{"compound": "Al (111)/WO2 (100) stack", "method": "ML-r2SCAN+rVV10", "remark": "this method failed a lab check", "reversible work per unit area to separate the interface into two free surfaces [J/m2]": 1.75}